ML-r2SCAN meta-GGA gives Ti$_{9}$Mn$_{12}$Ga$_{20}$Pd$_{8}$Pt$_{6}$ (Cm, No. 8) a plasma energy ħω_p of 1.9 eV.
ML-r2SCAN meta-GGA gives Y3AuZn (Cmcm) a plasma energy ħω_p of 2.7 eV.
ML-r2SCAN meta-GGA predicts that Mn$_{2}$IrPd (I4/mmm, No. 139) has a plasma energy ħω_p of 3.5 eV.
ML-r2SCAN meta-GGA gives SrIr2Ge (Cmcm) a plasma energy ħω_p of 3.1 eV.
ML-r2SCAN meta-GGA gives Ni4AlSb (Pnma) a plasma energy ħω_p of 3.2 eV.
ML-r2SCAN meta-GGA gives CoPd4Cu (P4/mmm) a plasma energy ħω_p of 6.1 eV.
ML-r2SCAN meta-GGA predicts that Ti$_{5}$HgB$_{8}$ (R-3m, No. 166) has a plasma energy ħω_p of 3.1 eV.
ML-r2SCAN meta-GGA gives Y$_{4}$RhSb (P2$_{1}$/m, No. 11) a plasma energy ħω_p of 1.8 eV.
ML-r2SCAN meta-GGA gives Ti$_{3}$Mg$_{4}$Sc$_{4}$ (Fm-3m, No. 225) a plasma energy ħω_p of 1.9 eV.
ML-r2SCAN meta-GGA gives Fe6Au2Ga (C2/m) a plasma energy ħω_p of 5.4 eV.
ML-r²SCAN+rVV10 predicts that RhSn$_{2}$Te$_{4}$ (P222, No. 16) has a plasma energy ħω_p of 2.2 eV.
ML-r2SCAN meta-GGA gives Mg$_{4}$ZnGa$_{4}$Ir$_{2}$ (P4/mmm, No. 123) a plasma energy ħω_p of 5.0 eV.
ML-r2SCAN meta-GGA gives Cd3Al7B12 (P-6m2) a plasma energy ħω_p of 5.5 eV.
ML-r2SCAN meta-GGA gives LuPdTi6S12 (P-6) a plasma energy ħω_p of 1.7 eV.
ML-r2SCAN meta-GGA gives LaNb$_{5}$Si$_{2}$As$_{4}$Pt$_{4}$ (P-4m2, No. 115) a plasma energy ħω_p of 2.1 eV.
ML-r2SCAN meta-GGA predicts that Zr4PtGe (I422) has a plasma energy ħω_p of 2.8 eV.
ML-r²SCAN+rVV10 predicts that Sn6OSe3S2 (C2/m) has a plasma energy ħω_p of 1.3 eV.
ML-r2SCAN meta-GGA gives CuAu$_{5}$ (P-3m1, No. 164) a plasma energy ħω_p of 8.3 eV.
ML-r2SCAN meta-GGA predicts that W$_{2}$CuPt$_{6}$ (C2/m, No. 12) has a plasma energy ħω_p of 3.5 eV.
ML-r2SCAN meta-GGA predicts that Ba$_{2}$ZnSn$_{2}$ (C2/m, No. 12) has a plasma energy ħω_p of 1.0 eV.
ML-r2SCAN meta-GGA predicts that Ca$_{2}$Au$_{5}$Ge$_{3}$ (I4/mmm, No. 139) has a plasma energy ħω_p of 4.3 eV.
ML-r2SCAN meta-GGA predicts that ZrRuBi (P-62m, No. 189) has a plasma energy ħω_p of 2.3 eV.
ML-r2SCAN meta-GGA predicts that FeCoNi (P4/mmm, No. 123) has a plasma energy ħω_p of 6.8 eV.
ML-r2SCAN meta-GGA gives HfTa$_{3}$As$_{2}$C$_{2}$ (Pma2, No. 28) a plasma energy ħω_p of 3.6 eV.